Surrogate-model predictions

{"formula": "β-Si3N4", "case": "Ag_Si-Ca_Si pair", "xc": "estimated HSE06", "remark": "shallow levels aren't counted", "-1/-2 ionization level above the VBM [eV]": 2.01}
{"formula": "quartz-type GeO2", "case": "molybdenum at a germanium site beside magnesium on the germanium site", "xc": "estimated HSE06", "binding energy (positive if they attract) (Fermi level at the host's own trapped hole's level) [eV]": -0.34}